Properties predicted by machine learning for materials that may not exist.

With an ML model of a dielectric-dependent hybrid+SOC, we obtain for β-Al1.5Ga0.5O3/β-Al1.25Ga0.75O3 on β-Al0.5Ga1.5O3(001) (remark: this method failed a lab check) a valence band offset E_v(β-Al1.5Ga0.5O3) − E_v(β-Al1.25Ga0.75O3) of -0.08 eV.

Calculations on SrPb4Se5 (space group R-3m) (temperature: 300) with ML-r2SCAN meta-GGA yield an isotopically pure average lattice thermal conductivity at 300 K (r2SCAN, BTE) of 1.00 W/(m·K).